Crystal & Symmetry & Functional & Estimated band gap [eV] \\
\hline
zinc metavanadate & P$\bar{1}$, #2 & ML-r2SCAN & 2.50 \\
WNi$_2$ & I4$_1$/amd, #141 & ML-r2SCAN & 0.00 \\